Estimated by a model fitted to DFT

ML-HSE06 run on theta-alumina, interstitial Fe next to interstitial vanadium (remark: shallow levels aren't counted) finished: transition level above valence band (+3/+2) = 2.78 eV
ML-HSE06 run on monoclinic ZrO2, 1NN complex of Ge at a site normally held by Zr with substitutional Si on the O site (remark: shallow levels aren't counted) finished: E(-2/-4) − E_VBM = 4.76 eV
ML-estimated HSE06 run on hexagonal GaN, Ta on the Ga site beside substitutional Re on the Ga sublattice finished: binding energy (positive if they attract) (Re_Ga(+2) + Ta_Ga(+2) → Re_Ga–Ta_Ga(+4)) = -1.68 eV
surrogate HSE06 run on monoclinic HfO2, extra O atom between lattice sites and the Be interstitial side by side (remark: shallow levels aren't counted) finished: transition level above valence band (+2/0) = 1.74 eV
estimated HSE06 run on 2H-AlN, substitutional As on the N site and the N monovacancy side by side finished: charge-neutral pair binding energy = 0.94 eV
estimated HSE06 run on silicon, nearest-neighbour pair of an extra Li atom between lattice sites and Se at a site normally held by Si finished: stabilization energy of the pair in Se_Si(0) + Li_i(+1) + e⁻ → Se_Si–Li_i(0) = 0.54 eV
ML-HSE06 run on zinc-blende InP (space group F-43m), interstitial Co atom with the Ga_P substitutional defect as its nearest neighbour finished: fixed-charge binding energy for Ga_P(0) + Co_i(+1) → Ga_P–Co_i(+1) = 0.73 eV
ML-predicted HSE06 run on 3C-SiC (space group F-43m), Mo on Si's site next to O on Si's site (remark: shallow levels aren't counted) finished: location of ε(+2/+1) above the valence band edge = 1.01 eV
ML-HSE06 run on zincite (ZnO), K at an interstitial site next to Nb substituting for Zn (remark: shallow levels aren't counted) finished: distance of the +4/+3 level below the conduction band = 1.39 eV
surrogate HSE06 run on c-In2O3, Mo on In's site next to interstitial Cr finished: binding energy (Fermi level at the conduction band's bottom) = 0.72 eV
surrogate HSE06 run on diamond, one Sn atom in place of a host C atom paired with Fe at a site normally held by C at nearest-neighbour distance (remark: shallow levels aren't counted) finished: position of the -1/-2 level above the VBM = 5.22 eV
ML-estimated HSE06 run on low quartz (SiO2), lithium interstitial beside a carbon interstitial finished: binding energy (positive if they attract) (C_i(+1) + Li_i(+1) → C_i–Li_i(+2)) = -0.87 eV
estimated HSE06 run on β-Ga2O3, substitutional Ti on the Ga site in the first coordination shell of Ti occupying one Ga site (remark: shallow levels aren't counted) finished: ε(+2/+1) referenced to the valence band edge = 3.11 eV
ML-predicted HSE06 run on hexagonal La2O3, W at a La site next to a Cr_i interstitial (remark: shallow levels aren't counted) finished: +3/+2 level relative to the VBM = 2.85 eV
surrogate HSE06 run on molybdenite (MoS2) (space group P63/mmc), B on Mo's site next to F on S's site (remark: shallow levels aren't counted) finished: position of the -1/-2 level above the VBM = 0.6 eV
ML-estimated HSE06 run on zinc-blende AlAs (space group F-43m), nearest-neighbour configuration of the Mg-on-Al substitution and an extra H atom between lattice sites finished: fixed-charge binding energy (q = -2) = -0.34 eV